A fitted model's guesses for materials that may not exist (not first-principles results)

When a neutral N vacancy in Sc4AuSiN (space group Cmcm) (N-rich) is calculated with ML-r²SCAN, the defect formation energy is 4.44 eV.